# Values estimated by a neural network for known or invented materials (not simulated directly)

[ML-r2SCAN with hybrid band edges] amorphous Al0.6Si0.4O1.7 on GaN (remark: a learned potential made the glass; this method failed a lab check): conduction band discontinuity ΔE_c (positive if higher in Al0.6Si0.4O1.7) = 3.47 eV
[ML-r2SCAN with hybrid band edges] interface between amorphous Mg2Ta2O7 and Ge (remark: a learned potential made the glass; this method failed a lab check): conduction band discontinuity ΔE_c (positive if higher in Mg2Ta2O7) = 2.38 eV
[ML-r2SCAN with hybrid band edges] interface between amorphous Ge0.6Ga0.4O1.2 and Ge7Sn (remark: a learned potential made the glass; this method failed a lab check): conduction band discontinuity ΔE_c (positive if higher in Ge0.6Ga0.4O1.2) = 1.25 eV
[ML-r2SCAN with hybrid band edges] amorphous Sn0.6Hf0.4O1.22N0.52 on 4H-SiC (remark: a learned potential made the glass; this method failed a lab check): conduction band discontinuity ΔE_c (positive if higher in Sn0.6Hf0.4O1.22N0.52) = -1.17 eV
[ML-r2SCAN with hybrid band edges] interface between amorphous Mg0.7Hf0.3O1.3 and GaSb (remark: a learned potential made the glass; this method failed a lab check): conduction band discontinuity ΔE_c (positive if higher in Mg0.7Hf0.3O1.3) = 2.22 eV
[ML-r2SCAN with hybrid band edges, after melting in r2SCAN] interface between amorphous Y0.9Sc0.1O1.29N0.14 and SiGe (remark: this method failed a lab check): conduction band discontinuity ΔE_c (positive if higher in Y0.9Sc0.1O1.29N0.14) = 1.76 eV
[ML-r2SCAN with hybrid band edges] interface between amorphous Hf0.8Si0.2O2 and InP (remark: a learned potential made the glass; this method failed a lab check): conduction band discontinuity ΔE_c (positive if higher in Hf0.8Si0.2O2) = 2.96 eV
[ML-r2SCAN with hybrid band edges] interface between amorphous Sm0.7Si0.3O1.65 and SiGe3 (remark: a learned potential made the glass; this method failed a lab check; 4f levels left out): conduction band discontinuity ΔE_c (positive if higher in Sm0.7Si0.3O1.65) = 2.72 eV
[ML-r2SCAN with hybrid band edges] interface between amorphous Al0.8La0.2O1.5 and GaN (remark: a learned potential made the glass; this method failed a lab check): conduction band discontinuity ΔE_c (positive if higher in Al0.8La0.2O1.5) = 2.43 eV
[ML-r2SCAN with hybrid band edges] interface between amorphous BaSrO (Ba fraction 0.8) and GaN (remark: a learned potential made the glass; this method failed a lab check): conduction band discontinuity ΔE_c (positive if higher in Ba0.8Sr0.2O1) = 0.71 eV
[ML-r2SCAN with hybrid band edges] interface between amorphous B2O3 and Si (remark: a learned potential made the glass; this method failed a lab check): conduction band discontinuity ΔE_c (positive if higher in B2O3) = 3.71 eV
[ML-r2SCAN with hybrid band edges] interface between amorphous Hf0.8Al0.2O1.9 and 4H-SiC (remark: a learned potential made the glass; this method failed a lab check): conduction band discontinuity ΔE_c (positive if higher in Hf0.8Al0.2O1.9) = 0.98 eV
[ML-r2SCAN with hybrid band edges] interface between amorphous Zr0.8Sc0.2O1.38N0.35 and GaN (remark: a learned potential made the glass; this method failed a lab check): conduction band discontinuity ΔE_c (positive if higher in Zr0.8Sc0.2O1.38N0.35) = 0.90 eV
[ML-r2SCAN with hybrid band edges] interface between amorphous HfO2 and 3C-SiC (remark: a learned potential made the glass; this method failed a lab check): conduction band discontinuity ΔE_c (positive if higher in HfO2) = 2.42 eV
[ML-r2SCAN with hybrid band edges] interface between amorphous Si0.7Nb0.3O1.31N0.56 and GaN (remark: a learned potential made the glass; this method failed a lab check): conduction band discontinuity ΔE_c (positive if higher in Si0.7Nb0.3O1.31N0.56) = 1.47 eV
[ML-r2SCAN with hybrid band edges] interface between amorphous Ta0.6In0.4O1.8N0.2 and Si (remark: a learned potential made the glass; this method failed a lab check): conduction band discontinuity ΔE_c (positive if higher in Ta0.6In0.4O1.8N0.2) = 0.37 eV